crystal  space group  theory  g(EF) [per eV per atom]
CaSc8SiS10  P1  ML-r2SCAN  0.37
Y6Ta2CoSn5Rh  Fm-3m  ML-r2SCAN  0.50
intermetallic CaSc  R-3m  ML-r2SCAN  0.9
titanium cobalt copper oxide (Ti3Co9Cu3O4)  R3m  ML-r2SCAN  0.39
intermetallic Y2Os3Au  P2/m  ML-r2SCAN  0.70
intermetallic YPdIn2Zn2  P-3m1  ML-r2SCAN  0.39
silver iron iridium germanide (Ag3FeIr2Ge3)  Amm2  ML-r2SCAN  0.35
BaThPd2P2  P-3m1  ML-r2SCAN  0.22
Ni3GaSe4  P4/mmm  ML-r2SCAN  0.47
intermetallic La5YAu6  Immm  ML-r2SCAN  0.7
hafnium tantalum carbide (HfTa2C3)  P63mc  ML-r2SCAN  0.20
intermetallic Ca2Pt3Al9  C2/c  ML-r2SCAN  0.15
magnesium indium bismuth antimonide (Mg2In12BiSb9)  Cm  ML-r2SCAN+rVV10  0.10
Mg6Co7Si4B6Ru15  P2  ML-r2SCAN  0.50
CuMn2Se2O2  F-43m  ML-r2SCAN  0.35
intermetallic LiNb5Ru6  Immm  ML-r2SCAN  0.70
tantalum manganese technetium germanide (Ta11Mn7TcGe25)  Pmmm  ML-r2SCAN  0.34
Sc3CoGa3As2  P-62m  ML-r2SCAN  0.35
zirconium manganese phosphide (ZrMn5P2)  Immm  ML-r2SCAN  0.57
tantalum rhodium phosphide (Ta6RhP2)  P-62m  ML-r2SCAN+rVV10  0.68
barium iridium phosphide (BaIr6P4)  P-6m2  ML-r2SCAN  0.42
strontium rhodium phosphide (SrRh3P)  P4/nmm  ML-r2SCAN  0.48
In4MgTi5  C2/m  ML-r2SCAN  0.48
intermetallic HfPdIn  P-62c  ML-r2SCAN  0.38
intermetallic Ho2ZrCo2  Immm  ML-r2SCAN  0.7
AlFe2SbS6  R3m  ML-r2SCAN+rVV10  0.20
intermetallic GdZn2  P63/mmc  ML-r2SCAN  0.56
intermetallic Tm2CaIr  Immm  ML-r2SCAN+rVV10  0.64
intermetallic BaAl4FeRu2  R3m  ML-r2SCAN  0.46
intermetallic Y10PdAl3  P63/mmc  ML-r2SCAN  0.8
Mg2Ta4Re2Ru3  I4mm  ML-r2SCAN  0.24
Hf2Si5Rh12  I4/m  ML-r2SCAN  0.52